formula & method & remark & work of separation [J/m²] \\
\hline
Mg2Sn(111) (Fm-3m) grown on Cu2HgSiSe4(010) (Pmn21) & ML-r2SCAN+rVV10 & this method failed a lab check & 0.64 \\